compound, method, density [g/cm³]
non-crystalline Si0.46Ta0.45Y0.09O1.28N0.6, an ML model of a learned potential, 5.37